The numbers that follow are not calculations or measurements: all are machine-learned estimates of what the specified method would give. Some random noise has been added.

According to estimated r2SCAN, the interface segregation energy (referenced to the dopant inside the semiconductor, negative if the best interface site attracts it) for one Zr atom in an interstitial position where Ba (bcc) meets SiGe(110) (remark: an idealized interface) equals -2.3 eV.
The short answer is that the estimated r2SCAN segregation energy (dopant energy at the best interface site minus that inside the semiconductor) for substitutional Se placed at the PtGe2-on-Ge(001) interface (remark: an idealized interface) is -1.80 eV.
The table lists the estimated r2SCAN interfacial segregation energy for Sb on the Ge sublattice at an interface site in the YIn (relaxed from COD 1539397)/Ge(110) stack (remark: an idealized interface) as -1.27 eV.
With exchange and correlation described by estimated r2SCAN, the interface segregation energy (referenced to the dopant inside the semiconductor, negative if the best interface site attracts it) for one Cr atom in an interstitial position at the plane of contact between YGa and Ge(001) (remark: an idealized interface) is -2.0 eV.
Question: For the amorphous Ga0.7La0.3O1.5/Si(001) interface with Mg at a site normally held by Si (remark: an idealized interface; a learned potential made the glass), what is the interface segregation energy in estimated r2SCAN? Answer: about -1.09 eV.
[estimated r2SCAN] The segregation energy for B on the Si sublattice at an interface site in the Ca/Si(110) stack (remark: an idealized interface) is about -0.8 eV.
For reference, the estimated r2SCAN dopant segregation energy (positive if the dopant prefers the semiconductor interior to every interface site) for NiGa on Si(111) with substitutional Te on the Si site at the interface (remark: an idealized interface) is -1.5 eV.
Density functional theory with estimated r2SCAN puts the bulk-to-interface segregation energy for the K (bcc)/Si(111) heterointerface hosting interstitial Au (remark: an idealized interface) at -3.26 eV.
Q: What is the estimated r2SCAN best-site segregation energy (interface minus semiconductor interior) for interstitial Ni at the buried interface of TaN-covered Ge(001) (remark: an idealized interface)? A: about -1.84 eV.
Q: What is the estimated r2SCAN segregation energy for Zr at an interstitial site at the interface between Sr (fcc) and Ge(001) (remark: an idealized interface)? A: -1.67 eV.
The estimated r2SCAN number for the segregation energy (dopant energy at the best interface site minus that inside the semiconductor) of Bi occupying one Si site at the buried interface of Re (hcp)-covered SiGe(001) (remark: an idealized interface) is -1.2 eV.
Estimated r2SCAN puts the segregation energy (energy change on moving the dopant from inside the semiconductor to its most stable interface site) for Al at a site normally held by Ge placed at the C49-TiSi2-on-Ge(001) interface (remark: an idealized interface) at -0.62 eV.
